## monoclinic Sr2CuP2O8 (No. 12)
ML-r2SCAN+U+rVV10 and HSE06 results
high-frequency relative permittivity: 2.67

## trigonal W3Nb2Sc3Hf4C12 (No. 156)
ML-GGA-PBEsol results
B_0: 267 GPa